Machine-learning estimates, not calculations

{"formula": "monoclinic ZrO2", "sg": "#14", "case": "Si_O–Ti_Zr pair", "xc": "surrogate HSE06", "remark": "shallow levels aren't counted", "transition level below conduction band (+2/0) [eV]": 2.1}
{"formula": "o-HfO2", "sg": "#29", "case": "P_Hf–Ni_i pair", "xc": "surrogate HSE06", "remark": "shallow levels aren't counted", "transition level below conduction band (-1/-3) [eV]": 1.12}
{"formula": "HfZrO4", "sg": "Pc", "case": "Cu on Hf's site next to Mn on Hf's site, an ordered alloy", "xc": "estimated HSE06", "remark": "shallow levels aren't counted", "transition level below conduction band (0/-1) [eV]": 4.42}
{"formula": "cubic BAs", "sg": "F-43m", "case": "vacancy of B next to interstitial Mn", "xc": "ML-HSE06", "remark": "shallow levels aren't counted", "transition level below conduction band (-1/-2) [eV]": 0.52}
{"formula": "2H-MoS2", "sg": "P63/mmc", "case": "Al on Mo's site next to C on S's site", "xc": "surrogate HSE06", "remark": "shallow levels aren't counted", "transition level below conduction band (-2/-3) [eV]": 0.18}
{"formula": "α-Al2O3", "sg": "R-3c", "case": "Be on Al's site next to C on Al's site", "xc": "ML-estimated HSE06", "remark": "shallow levels aren't counted", "transition level below conduction band (-2/-4) [eV]": 1.56}
{"formula": "rutile TiO2", "sg": "P42/mnm", "case": "interstitial Co next to interstitial vanadium (V, which isn't a vacancy)", "xc": "estimated HSE06", "remark": "shallow levels aren't counted", "transition level below conduction band (+2/+1) [eV]": 0.41}
{"formula": "ZnO", "case": "Ag_Zn–V_Zn pair", "xc": "ML-HSE06", "remark": "shallow levels aren't counted", "transition level below conduction band (0/-1) [eV]": 1.66}